ML-DFT-r2SCAN predicts that HfZrSc4Co2N8 (P4/nmm) has a formation enthalpy of -1.6 eV per atom.

ML-HSEsol gives triclinic RbSc3O6 (P-1) a formation enthalpy of -3.0 eV per atom.